Machine-learning estimates, not calculations

Task: estimate the ML-predicted HSE06 result for the Y_Hf-Fᵢ complex in ferroelectric orthorhombic HfO₂.
Answer: binding energy ((Y_Hf-Fᵢ)⁻ formed from Y_Hf⁻ + Fᵢ⁰, energy released on pairing) 0.37 eV

Task: estimate the ML-HSE06 result for the F_Si-Cᵢ complex in 4H-SiC.
Answer: binding energy ((F_Si-Cᵢ)²⁺ formed from F_Si⁺ + Cᵢ⁺, energy released on pairing) 3.21 eV

Task: estimate the ML-estimated HSE06 result for the O_N-Cᵢ complex in w-AlN.
Answer: binding energy ((O_N-Cᵢ)⁰ formed from O_N⁺ + Cᵢ⁻, energy released on pairing) 1.58 eV

Task: estimate the ML-HSE06 result for the La_Al-Coᵢ complex in alpha-Al₂O₃.
Answer: binding energy (neutral defects, energy released on pairing) 0.45 eV

Task: estimate the ML-HSE06 result for the As_Si-K_Si complex in diamond cubic Si [Fd3̄m, cubic].
Answer: binding energy (neutral defects, energy released on pairing) 1.8 eV

Task: estimate the ML-predicted HSE06 result for the Ta_Ga-Te_As complex in zinc-blende GaAs.
Answer: binding energy ((Ta_Ga-Te_As)³⁺ formed from Ta_Ga²⁺ + Te_As⁺, energy released on pairing) -0.75 eV

Task: estimate the ML-predicted HSE06 result for the Li_Ga-Cuᵢ complex in α-GaN.
Answer: binding energy ((Li_Ga-Cuᵢ)⁰ formed from Li_Ga⁻ + Cuᵢ⁺, energy released on pairing) 2.93 eV